Compound, Space group, Theory, n∞
monoclinic BaBi2F8, C2/m, ML-r2SCAN shifted to the HSE06 gap + SOC, 1.8
hexagonal ordered Sr0.5Ca0.5Te, P6_3/mmc, ML-r2SCAN+rVV10 shifted to the HSE06 gap, 2.4
tetragonal RbCuMnSe2, I-4m2, ML-r2SCAN shifted to the HSE06 gap, 2.4
cubic NdRhTe, F-43m, ML-r2SCAN+rVV10 shifted to the HSE06 gap, 3.8
cubic AcP2O3, Fd-3m, ML-r2SCAN+rVV10 shifted to the HSE06 gap, 2.1
RaThN2, R-3m, ML-r2SCAN shifted to the HSE06 gap + SOC, 2.8
monoclinic Ni2(AsO4)Cl, P2_1/m, ML-r2SCAN+U shifted to the HSE06 gap, 1.9
monoclinic Ca3O(SO4)2, P2_1/m, ML-r2SCAN shifted to the HSE06 gap, 1.7
orthorhombic ordered Mg0.5Zn0.5Te, Pmn2_1, ML-r2SCAN shifted to the HSE06 gap, 2.5
tetragonal BiOCl, P4/nmm, ML-r2SCAN shifted to the HSE06 gap, 2.3
triclinic C6H11INO2Rh, P-1, ML-r2SCAN+rVV10 shifted to the HSE06 gap, 1.8
HfGa3BH16, P61, ML-r2SCAN+rVV10 shifted to the HSE06 gap, 1.8
trigonal K3MnAsN14, P-3m1, ML-r2SCAN shifted to the HSE06 gap, 1.9
monoclinic (NO)(PF6), Pc, ML-r2SCAN+rVV10 shifted to the HSE06 gap, 1.48
rhombohedral Rb2AlNd3O12, R-3m, ML-r2SCAN shifted to the HSE06 gap, 1.8
monoclinic Bi3TiPaO9, P2_1, ML-r2SCAN shifted to the HSE06 gap + SOC, 2.3
tetragonal RaSiAs2, I-42d, ML-r2SCAN+rVV10 shifted to the HSE06 gap, 3.1
triclinic K2PaSn2Se6, P-1, ML-r2SCAN+rVV10 shifted to the HSE06 gap, 2.6
cubic ThNpO4, Fd-3m, ML-r2SCAN shifted to the HSE06 gap, 2.1
hexagonal NaPd2Se3, P6_3mc, ML-r2SCAN shifted to the HSE06 gap, 3.6
Ag4HfS4, I-42m, ML-r2SCAN+rVV10 shifted to the HSE06 gap, 2.5
trigonal Eu2SrI6, P-31m, ML-r2SCAN+rVV10 shifted to the HSE06 gap, 1.8
orthorhombic CsBaZnF6, Imma, ML-r2SCAN shifted to the HSE06 gap, 1.8
BaMnOS, Cmc21, ML-r2SCAN shifted to the HSE06 gap, 2.1
orthorhombic KSrHoCdGeSe6, Ama2, ML-r2SCAN+rVV10 shifted to the HSE06 gap, 2.4
monoclinic BaGa2O4, P2_1/m, ML-r2SCAN shifted to the HSE06 gap, 1.9
trigonal Cs3Li2PuCl9, P-3m1, ML-r2SCAN+rVV10 shifted to the HSE06 gap, 1.8
InTlGa2I4, P2/m, ML-r2SCAN+rVV10 shifted to the HSE06 gap, 2.7
α-NaFeO2-type KBiS2, -, ML-r2SCAN+rVV10 shifted to the HSE06 gap, 2.7
monoclinic BiAtBr2, C2/m, ML-r2SCAN+rVV10 shifted to the HSE06 gap, 2.5
triclinic SrPd4O8, P-1, ML-r2SCAN+U shifted to the HSE06 gap, 2.6
monoclinic Ba5CaY2Sc4O15, Cc, ML-r2SCAN+U shifted to the HSE06 gap, 2.0